Surrogate-model predictions for real and hypothetical materials (not simulated directly)

Mg7Nb5Sn15Ir6 (P21/c, #14) was studied in ML-r²SCAN, where its cohesive energy equals 4.38 eV/atom.

Within ML-r²SCAN, BaCaLa6Sc4Mg4Si8H6 (P4mm, #99) is found to have a cohesive energy of 4.09 eV/atom.

Within ML-r2SCAN+rVV10, Rb2CaPaS4 (P2/m, #10) is found to have a cohesive energy of 4.82 eV/atom.

Within ML-r2SCAN+rVV10, Rb2PdSe2 (Immm) is found to have a cohesive energy of 3.38 eV/atom.

Within ML-r2SCAN+rVV10, palladium diselenide (PdSe2) (Pnnm, #58) is found to have a cohesive energy of 3.57 eV/atom.

Within ML-r2SCAN+rVV10, Pb4ZnSeS4 (I4/m, #87) is found to have a cohesive energy of 3.50 eV/atom.

Ca3MgZn3 (P1, #1) was studied in ML-r²SCAN, where its cohesive energy equals 1.99 eV/atom.

Within ML-r²SCAN, KNa5Ta6O12 (P-3, #147) is found to have a cohesive energy of 6.13 eV/atom.